Estimated by a model fitted to DFT

Task: estimate the surrogate HSE06 result for Ca on Hf's site next to interstitial Cr in HfO2 (space group Pca21).
Answer: association energy (positive = bound) for E_F at midgap 1.21 eV

Q: What does surrogate HSE06 give for a pair made of a Cd substitutional and a H interstitial (Cd_C–H_i) in cubic diamond (C)?
A: The association energy (positive = bound) for (Cd_C–H_i) (q = +1) formed from Cd_C (q = 0) + H_i (q = +1) is 2.76 eV.

Task: estimate the estimated HSE06 result for a pair made of substitutional Li on the Ga site and a C interstitial (Li_Ga–C_i) in wurtzite GaN (space group P63mc, No. 186).
Answer: association energy (positive = bound) for (Li_Ga–C_i) (q = +1) formed from Li_Ga (q = -1) + C_i (q = +2) 3.43 eV

Q: What does ML-predicted HSE06 give for a pair made of substitutional Ca on the Mg site and substitutional Zr on the Mg site (Ca_Mg–Zr_Mg) in rock-salt MgO?
A: The association energy (positive = bound) for neutral pair from neutral constituents is 0.18 eV.

Q: What does surrogate HSE06 give for a pair made of substitutional Pt on the C site and a Co interstitial (Pt_C–Co_i) in 4H-SiC?
A: The association energy (positive = bound) for (Pt_C–Co_i) (q = +3) formed from Pt_C (q = +2) + Co_i (q = +1) is -0.16 eV.

Q: What does ML-estimated HSE06 give for In on B's site next to S on N's site in h-BN (space group P63/mmc)?
A: The association energy (positive = bound) for (In_B–S_N) (q = -1) formed from In_B (q = -1) + S_N (q = 0) is 3.08 eV.

Q: What does ML-estimated HSE06 give for a pair made of substitutional Ga on the Y site and substitutional In on the Y site (Ga_Y–In_Y) in bixbyite Y2O3?
A: The association energy (positive = bound) for (Ga_Y–In_Y) (q = 0) formed from Ga_Y (q = 0) + In_Y (q = 0) is 0.2 eV.

Task: estimate the ML-estimated HSE06 result for a pair made of substitutional Hf on the W site and substitutional N on the S site (Hf_W–N_S) in 2H-WS2.
Answer: association energy (positive = bound) for neutral pair from neutral constituents 0.36 eV